Note: every value here is a machine-learned estimate of the named method's result; none was calculated or measured. Some random noise has been added.

Question: For Cl substituting for O with the Cu_Ti substitutional defect as its nearest neighbour in rutile TiO2 (remark: all defects neutral), what is the pairwise binding energy in estimated HSE06? Answer: about 3.8 eV.
The defect-defect binding energy for the N monovacancy in the first coordination shell of the Sr-on-N substitution in orthorhombic Si2N2O (remark: all defects neutral), according to estimated HSE06, is 1.3 eV.
For the pair binding energy (neutral charge states, negative if unbound) for a vacant Si site next to Fe at a site normally held by Si in ZrSiO4 (I41/amd), the estimated HSE06 value is 1.9 eV.
For the nearest-neighbour pair of one Ni atom in place of a host Te atom and a vacant Mo site in monolayer MoTe2, we find the estimated HSE06 pair stabilization energy (energy saved by combining two neutral defects into a neutral complex) to be 2.64 eV.
Checked the estimated HSE06 binding energy (energy released when two neutral defects form a neutral pair) for Mg substituting for B paired with the Ag interstitial at nearest-neighbour distance in zinc-blende BAs and got 3.8 eV.
For a vacancy on the W sublattice directly beside the Ge_W substitutional defect in bulk 2H-WS2, the neutral-state binding energy at the estimated HSE06 level of theory is 0.4 eV.
The association energy (energy released on pairing, with all species neutral) obtained with estimated HSE06 for the Zn_i defect adjacent to a single B atom replacing Ga in GaSb (F-43m) is 0.56 eV.
Within estimated HSE06, the association energy (energy released on pairing, with all species neutral) for the first-neighbour pair formed by the Au interstitial and Cr substituting for Ga in crystalline InGaZnO4, with Ga and Zn ordered in rows comes to 0.0 eV.
We report the estimated HSE06 binding energy (energy released when two neutral defects form a neutral pair) for a single P vacancy and Ba on the Ga sublattice on neighbouring sites in GaP as about 3.9 eV.
If you need the binding energy (neutral pair relative to its separate neutral parts, positive if bound) for an empty P lattice site adjacent to Al on the In sublattice in InP, estimated HSE06 gives 0.6 eV.
For a complex of a single Cr atom replacing Mo and the Te_S substitutional defect at nearest-neighbour separation in bulk 2H-MoS2, the estimated HSE06 complex binding energy (sum of the two neutral formation energies minus that of the neutral pair) is 0.1 eV.
The estimated HSE06 prediction for the pair binding energy (energy of the isolated neutral defects minus that of the neutral pair) of monolayer WSe2 containing an added Mo atom on top of the layer and Pt occupying one W site as nearest neighbours is 3.48 eV.
The estimated HSE06 prediction for the binding energy of the Ta_i defect and substitutional Bi on the F site on neighbouring sites in fluorite CaF2 (remark: all defects neutral) is 4.4 eV.
At the estimated HSE06 level, the binding energy (separated minus paired, all defects neutral) for the In_Ca substitutional defect with the V_F defect as its nearest neighbour in CaF2 (Fm-3m) is -0.45 eV.
Within the estimated HSE06 approximation, the neutral complex binding energy for bulk 2H-MoS2 containing one H atom in an interstitial position and an interstitial C atom as nearest neighbours takes the value 1.0 eV.
At the estimated HSE06 level, the pair binding energy (neutral charge states, negative if unbound) for Ba occupying one Al site adjacent to S substituting for O in Al2O3 (R-3c) is 0.8 eV.
Note on the Mg_Be substitutional defect and Sc at a site normally held by Be on neighbouring sites in wurtzite BeO: binding energy (drop in energy from two distant neutral defects to one neutral pair) with estimated HSE06 is 0.8 eV.
